ML-DFT-r2SCAN predicts that GaTi₇N₈ (gallium titanium nitride) (space group #225) has a colour CIELAB (L*) of 77.3. ML-DFT-HSE06 gives Ba₂Sm₂O₅ (barium samarium oxide) (space group #12) a reflectance below the gap of 0.102. ML-r2SCAN+rVV10 predicts that intermetallic K₂LiGaBi₂ (space group #72) (T = 300 K) has a four phonon percent of heat carrying phonons scattering of 10.3. ML-r2SCAN+rVV10 predicts that the monoclinic molybdenum dioxide (010)/Cu₃Al(001) interface has a shortest distance across of 1.78 Å. ML-DFT-r2SCAN gives LaAm₃N₄ (lanthanum americium nitride) (space group #65) a net magnetic moment of 2.120 μB/atom. ML-r2SCAN+rVV10 and r2SCAN predicts that Bi₃ScTe₆ (bismuth scandium telluride) (space group #11) has a total infrared intensity of 3607 km/mol. ML-DFT-r2SCAN predicts that Ba2Rh5Sb4 (space group P-62m) has a daylight through a 10 nm film of 31.7 %. ML-DFT-r2SCAN gives Al₂Si₂Ni₂W₂O₁₅ (space group #12) (T = 300 K) an isochoric heat capacity of 2.74 MJ/(m³ K).